Estimates, from a fitted model

For each compound: ML-estimated static dielectric constant ε(0); ML-estimated Young's modulus E [GPa]; ML-estimated heat of formation [eV/atom]; ML-estimated incompressibility [gigapascals]
NbO₉RbSi₃ | 7.8, 113, -3.0, 68
cesium cadmium titanium oxide Cs₂CdTiO₄ (C222₁, #20) | 9.9, 46.6, -2.3, 45.8
O3PbSn0.8Ti0.2 | 131, 127, -1.8, 106
zirconium titanium lead oxide Zr₀.₆₈Ti₀.₃₂PbO₃ | 168, 116, -2.6, 104
Ca3CrMoO9 | 9.3, 78, -2.6, 65
O₅RbTe₂ | 21.4, 64, -1.4, 49.1
CaSn₀.₃Ge₀.₇O₃ (P4mm, #99) | 19.8, 199, -2.6, 156
GeNa₆O₈S | 7.0, 65, -2.0, 51
samarium zinc oxide Sm₂ZnO₄ | 15.4, 144, -3.2, 128
TbZrTaO6 | 26.6, 211, -3.6, 164
Ge₂MgPb₂Te₇ (P4̄2₁m, #113) | 41.0, 34.3, -0.36, 28.3
lanthanum neodymium oxide LaNdO₃ | 28.7, 152, -3.7, 132
sodium cerium praseodymium oxide NaCe₂PrO₆ | 22.3, 136, -3.4, 103
Ba₃SrTa₀.₀₅Nb₁.₉₅O₉ | 27.4, 126, -3.2, 85
CoO₅Te₂ | 11.7, 57, -1.2, 41.1
lithium magnesium manganese oxide Li₂MgMnO₄ | 11.7, 203, -2.4, 118